Predictions of a model fitted to DFT (not first-principles results):

Crystal  Space group  Theory  Bulk modulus [GPa]
SrC4O4·3H2O  P-1  ML-r2SCAN+rVV10  36.3